ML estimates for known or invented materials:

YIrZnGe₂ (yttrium iridium zinc germanide) (space group I4̄m2) was studied in ML-r2SCAN meta-GGA, where its permittivity at 633 nm (ε1) equals 2.6.
Within ML-r2SCAN+rVV10, EuLu2Po4 (space group P2/m) is found to have a permittivity at 633 nm (ε1) of 12.6.
the La-Mg-Zn compound La₃Mg₂Zn₇ (space group R3̄m) was studied in ML-r2SCAN meta-GGA, where its permittivity at 633 nm (ε1) equals -9.5.
the Ba-Sr-In compound Ba₆Sr₃In (space group P2₁/m) was studied in ML-r2SCAN meta-GGA, where its permittivity at 633 nm (ε1) equals -5.1.
Within ML-r2SCAN meta-GGA, the Ag-Ga-Sn compound Ag₁₄GaSn (space group Amm2) is found to have a permittivity at 633 nm (ε1) of -19.8.
Within ML-r2SCAN meta-GGA, YNiRuGa2 (space group I-4m2) is found to have a permittivity at 633 nm (ε1) of -4.4.
Within ML-r2SCAN meta-GGA, Y₃Cu₃Si₆Pd₆Au₅ (space group Pnma) is found to have a permittivity at 633 nm (ε1) of -1.5.
Within ML-r2SCAN meta-GGA, the Ti-Mo compound Ti₃Mo (space group Immm) is found to have a permittivity at 633 nm (ε1) of 0.3.